ML-DFT (r2SCAN) predicts that the Ni host with Os solute at T = 850 K has a free energy of grain boundary segregation of -0.15 eV.
ML-DFT (r2SCAN) gives orthorhombic Au1 Mn5 Pd6 (space group Immm) a bare plasma frequency ω_pl of 3.32 eV.
ML-DFT (r2SCAN) gives a neutral Mg vacancy in tetragonal C2 Lu1 Mg1 (space group I4₁/amd) (at the Mg-rich extreme) an energy of formation of 1.41 eV.
ML-DFT (r2SCAN) gives a (111) slab of monoclinic Ga24 Ge1 O48 Si5 (space group P2/m) a surface energy of 1.09 J/m2.
ML-DFT (r2SCAN) gives a (112̄0) slab of rhombohedral Ag2 Al7 Zr3 (space group R3̄m) a surface energy of 1.51 J/m2.
ML-DFT (r2SCAN) gives Sm4Lu2O9 (space group C2/m) a bulk modulus K of 148 GPa.
ML-DFT (r2SCAN) predicts that monoclinic Cu4 Pt1 Sn2 Zr1 (space group C2/m) has a shear modulus of elasticity of 40.2 GPa.
an ML model of a dielectric-dependent hybrid + spin-orbit coupling predicts that the PbZrO₃–PbZr₀.₇₅Sn₀.₂₅O₃ heterointerface, pseudomorphic on PbSnO₃(001) (remark: this method failed a lab check) has a CBO (PbZr₀.₇₅Sn₀.₂₅O₃ relative to PbZrO₃) of -0.14 eV.
ML-r2SCAN+rVV10 predicts that the Y(101̄0)–single-layer α-In₂Se₃ (tetrahedral In down) interface has an ideal work of separation (unrelaxed) of 6.19 J/m2.
ML-hybrid DFT (HSE06) predicts that RbTm4Tl3Se8 (space group P1) (remark: 4f levels left out) has a predicted band gap of 2.06 eV.
ML-r2SCAN+rVV10 predicts that a (112̄0) slab of hexagonal Mg4 S1 Te3 (space group P6₃mc) has a surface energy of 0.45 J/m2.
ML-r2SCAN on a learned potential's paths gives Al migration by the interstitial mechanism in Ir4Al13 (space group C2/m) (path: the easiest) a diffusion energy barrier of 0.55 eV.
ML-r2SCAN+D4 gives Mn3PdS6 (space group P2/m) a ΔE_f of -0.71 eV/atom.
ML-r2SCAN+rVV10 gives SnSb₂Te₄(0001) [R3̄m] grown on Ti₂C(111) [Fd3̄m] (remark: this method failed a lab check) a W_sep of 2.43 J/m2.
ML-hybrid DFT (HSE06) predicts that rhombohedral Se3 Sn2 (space group R3̄) has an electronic part of the relative permittivity (ε_el) of 10.1.
ML-r2SCAN+U+rVV10 predicts that a (0001) slab of trigonal Cl6 Mn1 Pt2 (space group P3̄m1) has an E_vac − E_VBM of 6.74 eV.
ML-hybrid DFT (HSE06) predicts that LiEuPdF6 (space group P-31c) has a predicted band gap of 2.58 eV.
ML-DFT (r2SCAN) predicts that the (01-11) surface of MgB2C2 (space group P-3m1) has an E_vac − E_VBM of 3.94 eV.
ML-r2SCAN+rVV10 gives amorphous P69Si26Sr5 oxide (remark: a learned potential made the glass) an energy of formation of -2.48 eV/atom.
ML-DFT (r2SCAN) gives a (100) slab of orthorhombic Ga2 Pu1 Ru1 (space group Pnma) a vacuum work function of 3.41 eV.
ML-hybrid DFT (HSE06) gives amorphous silicon lanthanum oxide (Si₀.₆₁La₀.₃₉O₁.₈₀₅) (remark: a learned potential made the glass) a predicted electronic band gap taking tail states into account of 5.80 eV.
ML-DFT (r2SCAN) gives a (110) slab of cubic C1 Cu3 Ti3 (space group Fd3̄m) a r2SCAN-calculated hydrogen adsorption energy ΔE_H of -1.18 eV.
ML-DFT (r2SCAN) predicts that tetragonal Hf9 N6 S3 Sc1 Ta12 (space group P4̄2m) has a bare plasma frequency ω_pl of 3.36 eV.
ML-r2SCAN+rVV10 with HSE06 band edges predicts that BaSnO₃(100) [Pm3̄m] covered by ScAlO₃(001) [Pnma] has a VBO (ScAlO₃ relative to BaSnO₃) of 0.19 eV.